Source of all values: a machine-learned model estimating the named method's output, not calculations or measurements. Some random noise has been added.

The ML-HSE06 data give the binding energy (positive if they attract) (between neutral defects) for P on O's site next to interstitial Hf in rhombohedral LaAlO3 (R-3c) as about 5.50 eV.
The short answer is that the ML-HSE06 binding energy E$_{b}$ (neutral defects, positive means attraction) for a pair made of an In vacancy and Fe at an interstitial site in cubic In$_{2}$O$_{3}$ is 7.8 eV.
[ML-HSE06] The defect binding energy (pair and separate parts all uncharged, positive means bound) for the Se_S substitutional defect adjacent to the niobium-on-W substitution in WS$_{2}$ monolayer is 0.5 eV.
Our ML-HSE06 estimate of the binding energy (positive if they attract) (between neutral defects) for Ca on Zn's site next to Si on Te's site in ZnTe (F-43m) is 0.2 eV.
System: the nitrogen-on-S substitution and the H_S substitutional defect on neighbouring sites in MoS$_{2}$ monolayer; functional: ML-HSE06; pair dissociation energy (energy needed to split the neutral pair into isolated neutral defects): about 1.39 eV.
The value we adopt for the ML-HSE06 binding energy (positive if they attract) (between neutral defects) of an interstitial scandium atom paired with a substitutional bismuth impurity at the tungsten site in tungstenite (WS₂) (P6₃/mmc) is about 2.5 eV.
The short answer is that the ML-HSE06 binding energy (positive if they attract) (between neutral defects) for Pd on Zr's site next to interstitial Zr in HfZrO4 (Pc, an ordered alloy) is about 8.6 eV.
The value we adopt for the ML-HSE06 association energy (energy cost of separating the pair) for neutral pair from neutral constituents of the Na(i)–N(i) center in beta-gallia (C2/m, No. 12) is about 3.0 eV.
For reference, the ML-HSE06 pair binding energy (energy of the isolated neutral defects minus that of the neutral pair) for an added cobalt atom on top of the layer directly beside an added hafnium atom on top of the layer in MoSe$_{2}$ monolayer is 2.5 eV.
Result for Hf on Si's site next to interstitial C in beta-Si3N4 (P63/m), ML-HSE06 level, pair binding energy (neutral defects, isolated defects minus complex): 1.02 eV.
Note that the ML-HSE06 binding energy (positive if they attract) (between neutral defects) for S on O's site next to Ti on Al's site in theta-Al2O3 (C2/m) is about -0.2 eV.
System: a Nb interstitial neighboring a vanadium interstitial in cubic boron monoarsenide; functional: ML-HSE06; complex binding energy (neutral pair from neutral constituents, positive means attraction): about 1.11 eV.
Evaluating the association energy (neutral pair from neutral constituents, isolated defects minus complex) for In incorporated on the Ti sublattice paired with a Ta interstitial defect in rutile TiO2 (P42/mnm, tetragonal) with ML-HSE06 gives 3.74 eV.
As for a nearest-neighbor As_Ga–Al_i pair in wurtzite GaN, the binding energy of the complex for neutral defects (energy released on pairing) with ML-HSE06 comes out at about 0.43 eV.
The short answer is that the ML-HSE06 pairing energy for neutral pair from neutral constituents (energy released on pairing) for a vacancy of Ga next to Au on Ga's site in InGaZnO4 (P2/m, an ordered alloy) is 1.28 eV.
[ML-HSE06] The E_b (isolated defects minus complex) for neutral defects for the phosphorus-phosphorus pair (P_O–P_Sr) in tetragonal SrTiO3 (I4/mcm) is about 3.3 eV.
We report the ML-HSE06 binding energy (positive if they attract) (between neutral defects) for Cr on Zn's site next to Pd on Zn's site in zinc-blende ZnS (F-43m) as about 1.7 eV.
